Surrogate-model predictions (not first-principles results).

tetragonal silver aluminum selenide (101)/orthorhombic Sr3As4 (110) junction
functional: ML-r2SCAN+rVV10 with HSE06 band edges
valence offset (film less substrate): -1.0 eV

Gd2Mo4O15 in P21/c
functional: ML-r2SCAN
remark: without LO-TO splitting
highest zone-center phonon frequency: 991 cm⁻¹

MgTi3N4 in Cmmm, one magnesium and one titanium atom with their lattice sites swapped, charge: 0
functional: ML-r2SCAN
energy to exchange two nearby atoms: -0.1 eV

Hf2Sc2C3IBr in Ima2
functional: ML-r2SCAN
predicted band gap: 0.0 eV

monolayer Bi2Se3 on Tl(0001)
functional: ML-r2SCAN+rVV10
unrelaxed work of separation: 0.5 J/m²

Sr2Pd (331) in Fm-3m
functional: ML-r2SCAN
surface energy: 0.5 J/m²

Re2B (201) in Pnma
functional: ML-RPBE
adsorption energy of O by RPBE: -0.9 eV

BaMg3TiN4 in Cm, Mg on the Ti site, optimal growth conditions for forming the defect
functional: ML-r2SCAN with HSE06 band edges
remark: further charges may be stable
formation energy with Fermi level in mid gap: 1.0 eV